Estimates for ideal, clean interfaces

Compound & Theory & Remark & Work of separation W$_{sep}$ [J/m2] \\
\hline
SrSi$_6$N$_8$ (100) (Imm2) covered by TbAs (100) (Fm-3m) & ML-estimated r2SCAN+rVV10 & this method failed a lab check: work of separation & 1.4 \\
WO$_3$ (001) (P4/nmm) covered by Pd$_7$Se$_2$ (10-1) (P2$_1$/c) & ML-estimated r2SCAN+rVV10 & this method failed a lab check: work of separation & 0.7 \\
rock salt-type HfC (110)/Ca (111) interface & ML-estimated r2SCAN+rVV10 & this method has passed no lab check, and failed one on pairs that react & 3 \\
YOF (0001) (R-3m) covered by RbTbSe$_2$ (0001) (R-3m) & ML-estimated r2SCAN+rVV10 & - & 0.1 \\
Be$_2$C (111) (Fm-3m) covered by AgI (111)A (F-43m) & ML-estimated r2SCAN+rVV10 & - & 0.4 \\
TaC (100) (Fm-3m) covered by IrO$_2$ (110) (P4$_2$/mnm) & ML-estimated r2SCAN+rVV10 & - & 2.9 \\
ZrO$_2$ (100) (P4$_2$/nmc) covered by SrO$_2$ (001) (I4/mmm) & ML-estimated r2SCAN+rVV10 & - & 1.3 \\
C (0001) (P6$_3$/mmc) covered by Cr$_5$B$_3$ (112) (I4/mcm) & ML-estimated r2SCAN+rVV10 & - & 1.5 \\
Ti$_3$AlC$_2$ (0001) (P6$_3$/mmc) covered by Pd$_3$S (001) (Cmcm) & ML-estimated r2SCAN+rVV10 & - & 4.5 \\
YSi$_2$ (10-10) (P6/mmm) covered by LaMg$_2$ (100) (Fd-3m) & ML-estimated r2SCAN+rVV10 & - & 2.1 \\
Pm-3m TmMg(100) on P-421m AgYTe2(100) & ML-estimated r2SCAN+rVV10 & this method failed a lab check: work of separation & 1.9 \\
Sm (0001) (P6$_3$/mmc) covered by LuPd (111) (Pm-3m) & ML-estimated r2SCAN+rVV10 & - & 2.3 \\
Ba$_2$ZnO$_3$ (001) (C2/c) covered by YSi$_2$ (001) (I4$_1$/amd) & ML-estimated r2SCAN+rVV10 & this method failed a lab check: work of separation & 1.3 \\
CsO (010) (Immm) covered by CaTe (100) (Fm-3m) & ML-estimated r2SCAN+rVV10 & - & 0.5 \\
SiO$_2$ (100) (P4$_1$2$_1$2) covered by SrGd$_2$O$_4$ (001) (Pnma) & ML-estimated r2SCAN+rVV10 & - & 2.4 \\
FePd (001) (P4/mmm) covered by Co$_2$FeSi (110) (Fm-3m) & ML-estimated r2SCAN+rVV10 & - & 4.3 \\
KLaO$_2$ (0001) (R-3m) covered by Nb$_3$Au (111) (Pm-3n) & ML-estimated r2SCAN+rVV10 & this method failed a lab check: work of separation & 0.5 \\
RbSmSe$_2$ (10-14) (R-3m) covered by Bi$_2$Se$_3$O$_{10}$ (11-1) (C2/c) & ML-estimated r2SCAN+rVV10 & - & 0.7 \\
RuAs$_2$ (010) (Pnnm) covered by Ti$_2$O (01-11) (P-3m1) & ML-estimated r2SCAN+rVV10 & this method failed a lab check: work of separation & 2.9 \\
NbC (100) (Fm-3m) covered by Ni (111) (Fm-3m) & ML-estimated r2SCAN+rVV10 & - & 3.1 \\
Im-3m Nb(110) on P4/mbm KAlF4(102) & ML-estimated r2SCAN+rVV10 & this method failed a lab check: work of separation & 0.4 \\
K$_2$PdCl$_6$ (111) (Fm-3m) covered by VNi$_3$ (001) (I4/mmm) & ML-estimated r2SCAN+rVV10 & this method failed a lab check: work of separation & 1.9 \\
Zr$_3$AlN (010) (Cmcm) covered by NbTe$_4$ (110) (P4/mcc) & ML-estimated r2SCAN+rVV10 & - & 3 \\
Cr$_3$C$_2$ (100) (Pnma) covered by YSi$_2$ (10-11) (P6/mmm) & ML-estimated r2SCAN+rVV10 & - & 3.3 \\